# Output of a DFT surrogate for real and hypothetical materials (not first-principles results)

Compound & Symmetry & Method & Average electron effective mass [mₑ] \\
\hline
rhombohedral CaMn$_{3}$Br$_{8}$ & R-3m & ML-r2SCAN+U+rVV10 & 1.77 \\